Machine-learning estimates, not calculations

Within ML-r2SCAN+rVV10, I4/mcm Mo5Si3(100) on Fm-3m ScN(100) (remark: this method failed a lab check: work of separation) is found to have a work of separation (WoS) of 2.16 J m⁻².
Within ML-r2SCAN+rVV10, Na(110) on a Sb2O3(100) substrate (remark: this method failed a lab check: a work of adhesion's change between two substrates) is found to have an interfacial cleavage energy of 0.42 J m⁻².
Within ML-r2SCAN+rVV10, a HfN(100)/Ti3AlN(100) junction is found to have a work of separation (WoS) of 2.34 J m⁻².
Within ML-r2SCAN+rVV10, an YZn(100)/Ta3B2(111) junction is found to have a work of separation (WoS) of 3.55 J m⁻².
Within ML-r2SCAN+rVV10, P-62m Pd2Ge(11-21) on Pm-3m YbPd(111) is found to have a work of separation (WoS) of 2.71 J m⁻².
a Ti5Te4(100)/YB6(111) junction was studied in ML-r2SCAN+rVV10, where its work of separation (WoS) equals 0.58 J m⁻².
an InP(110)/CoCr2O4(110) junction was studied in ML-r2SCAN+rVV10, where its work of separation (WoS) equals 1.22 J m⁻².
Within ML-r2SCAN+rVV10, a Ca2Ge(001)/InTaO4(010) junction is found to have a work of separation (WoS) of 1.75 J m⁻².
Fd-3m Fe3O4(100) on Cmcm VB(010) was studied in ML-r2SCAN+rVV10, where its work of separation (WoS) equals 4.65 J m⁻².
Within ML-r2SCAN+rVV10, a HfRu(110)/SrCaGe(001) junction (remark: this method failed a lab check: work of separation) is found to have a work of separation (WoS) of 1.81 J m⁻².
Within ML-r2SCAN+rVV10, Pt(001) on a brookite-structured TiO2(001) substrate (remark: this method failed a lab check: a work of adhesion's change between two substrates) is found to have an interfacial cleavage energy of 1.29 J m⁻².
Within ML-r2SCAN+rVV10, a ScB12(100)/CaCN2(01-12) junction (remark: this method failed a lab check: work of separation) is found to have a work of separation (WoS) of 1.14 J m⁻².
Within ML-r2SCAN+rVV10, a ZnTe(100)/BaHCl(101) junction is found to have a work of separation (WoS) of 0.59 J m⁻².
a V3Si(110)/TiAl(001) junction was studied in ML-r2SCAN+rVV10, where its work of separation (WoS) equals 4.45 J m⁻².
an IrO2(110)/Mg(10-10) junction was studied in ML-r2SCAN+rVV10, where its work of separation (WoS) equals 3.72 J m⁻².
P63/mmc Re(0001) on Pm-3m Ni3Si(100) was studied in ML-r2SCAN+rVV10, where its work of separation (WoS) equals 5.68 J m⁻².
Within ML-r2SCAN+rVV10, P63/mmc V2GaC(0001) on Pnnm Pd2B(101) is found to have a work of separation (WoS) of 4.81 J m⁻².
a NiSi2(110)/ZrGe2(021) junction was studied in ML-r2SCAN+rVV10, where its work of separation (WoS) equals 1.87 J m⁻².
a Mo2GaC(0001)/CuMnAs(100) junction was studied in ML-r2SCAN+rVV10, where its work of separation (WoS) equals 3.81 J m⁻².
Within ML-r2SCAN+rVV10, a Sc3InN(110)/KYS2(10-14) junction (remark: this method failed a lab check: work of separation) is found to have a work of separation (WoS) of 1.1 J m⁻².
Within ML-r2SCAN+rVV10, a Pd(100)/Au(111) junction is found to have a work of separation (WoS) of 2.95 J m⁻².
a Cu3Sn(100)/Ir2Si(001) junction was studied in ML-r2SCAN+rVV10, where its work of separation (WoS) equals 2.99 J m⁻².
Within ML-r2SCAN+rVV10, an InS(010)/AgInSe2(110) junction is found to have a work of separation (WoS) of 0.62 J m⁻².
Within ML-r2SCAN+rVV10, a BeS(110)/Mg2GeO4(110) junction is found to have a work of separation (WoS) of 1.41 J m⁻².